Machine-learning estimates, not calculations

compound	method	work of separation [J/m^2]
Ca2Ge(001) (Pnma) on an InSb(111)A (F-43m) substrate	ML-predicted r2SCAN+rVV10	1.32